These calculated values have been blurred a little, so none is exact.

Approximate r2SCAN (VASP, relaxed, spin orbit: False) puts the segregation energy with respect to a bulk site for Sb substituting for Ge in plane 4 (site 3, 3 Ge and 1 Si neighbors) at the a-Ti0.50(Si,Ge)0.50/Si0.5Ge0.5 interface, sample 9 at -0.38 eV.
What does approximate r2SCAN (Ansatz, unrelaxed, spin orbit: False) give for the segregation energy with respect to a bulk site of In for Si in the film (site 10, with 5 Ti and 3 Si as neighbours) at a contact of amorphous Ti0.50Si0.50 on Si, wide sample 6? -0.51 eV.
The predicted segregation energy with respect to a bulk site for substitutional C on Si site 1 (2 Ge and 2 Si neighbors) in layer 2 of the a-Ti0.50(Si,Ge)0.50/Si0.5Ge0.5 interface (sample 17), using approximate r2SCAN (VASP, relaxed), is about -0.2 eV.
The value we adopt for the approximate HSE06 + SOC segregation energy with respect to a bulk site of substitutional S on Si site 2 (1 Ge and 3 Si neighbors) in layer 3 of the a-Ti0.33(Si,Ge)0.67/Si0.5Ge0.5 interface (sample 4) is -1.1 eV.
The predicted segregation energy with respect to a bulk site for P for Si in plane 4 (site 2, with 4 Si as neighbours) at a contact of amorphous Co0.50Si0.50 on Si, sample 1, using approximate r2SCAN (Ansatz, on VASP's structure), is about -0.8 eV.
The segregation energy with respect to a bulk site for the As-for-Si substitution at plane 3, site 3 (4-fold coordinated by Si) in a-Co0.50Si0.50-on-Si contact sample 2, according to approximate r2SCAN (VASP, relaxed, force limit: 0.01), is about -0.7 eV.
System: P for Si in plane 2 (site 4, with 3 Ti and 3 Si as neighbours) at a contact of amorphous Ti0.50Si0.50 on Si, sample 17; functional: approximate r2SCAN (VASP, relaxed); segregation energy with respect to a bulk site: about -0.39 eV.
Approximate HSE06 (Ansatz, unrelaxed, spin: True) | B for Si in plane 3 (site 1, with 4 Si as neighbours) at a contact of amorphous Ti0.50Si0.50 on Si, sample 5 | segregation energy with respect to a bulk site | about -1.1 eV
Estimated segregation energy with respect to a bulk site for Al replacing Si in the amorphous Ti0.50(Si,Ge)0.50 contact film on Si0.5Ge0.5 (site 11, 7 Ti and 3 Si neighbors, wide sample 3) (approximate r2SCAN (VASP, relaxed)): -0.87 eV.
The segregation energy with respect to a bulk site obtained with approximate r2SCAN (VASP, relaxed) for the As-for-Si substitution at plane 3, site 1 (4-fold coordinated by Si) in a-Ti0.50Si0.50-on-Si contact sample 14 is about -0.3 eV.
